Machine-learning estimates (not calculations)

ML-r²SCAN predicts that Sr2AgAu2 (space group C2/m, #12) has an elastic anisotropy index Aᵁ of 0.40.
ML-r2SCAN with HSE06 band edges predicts that NbCrN on Si(001), with segregated Zn (remark: this method failed a lab check) has a Schottky barrier Φp of 0.56 eV.
ML-r²SCAN predicts that YFeIr2B (space group R-3m, #166) has a cohesive energy including spin-orbit coupling of 6.17 eV atom⁻¹.
ML-r2SCAN+rVV10 predicts that C14H16N2O2 (space group P21, #4) has an estimated minimum direct band gap of 3.42 eV.
ML-r²SCAN predicts that SmZnVO (space group P4/nmm, #129) has a vibrational free energy F_vib at T = 200 K of 21.6 meV per atom.
ML-r2SCAN+rVV10 predicts that Ca2Ag4Sb3P (space group P-4m2) has a Re εr at 633 nm wavelength of 7.9.
ML-r²SCAN gives Ba3(VO)2(AsO4)4 (space group P-1, #2) an estimated volume deformation potential of the minimum direct band gap of -0.68 eV.
ML-HSE gives Na2HCl (space group R-3m) an estimated minimum direct band gap of 5.56 eV.